Surrogate-model predictions for real and hypothetical materials (not first-principles results):

formula	symmetry	functional	result
orthorhombic La4Al15Zn18In4Au3	#71	ML-r²SCAN	predicted band gap with spin-orbit coupling 0.00 eV
PbSn2Br6	C2/m	ML-r2SCAN+rVV10	electron density of states mass 0.67 m_e
orthorhombic CaCoGe	#44	ML-r²SCAN	states at the Fermi level 0.426 per eV per atom
rhombohedral NaSr3RuSe6	#167	ML-r²SCAN	predicted least direct gap 0.46 eV
rhombohedral Ba2CdC6O6Cl6	#148	ML-r²SCAN	highest longitudinal phonon frequency at gamma 1581 cm-1
tetragonal Sr5Ni4Sn	#123	ML-r²SCAN	reflectance (633 nm) 53.4 %
CaLaGd2Fe	P4/mmm	ML-r²SCAN	resistivity times mean free path 29.2 ×10⁻¹⁶ Ω m²
orthorhombic SnCrRhCu	#47	ML-r²SCAN	Curie Weiss temperature -149 K